Calculated results with some random noise added

* monoclinic ZrO2 (space group P21/c), F substituting for O paired with a F_i interstitial: approximate HSE06 (remark: F_O–F_i can rearrange into a lower defect) +1/0 level, VBM-referenced 0.22 eV
* wurtzite GaN, complex of an Al atom occupying a Ga site and a H atom at an interstitial site: approximate HSE06 binding energy when E_F lies at the valence band's top 0.22 eV